Compound	Space group	Functional	Predicted direct band gap deformation potential ∂E_g,dir/∂ln V [eV]
lithium scandium tetrafluoride	#60	ML-r2SCAN meta-GGA	-2.3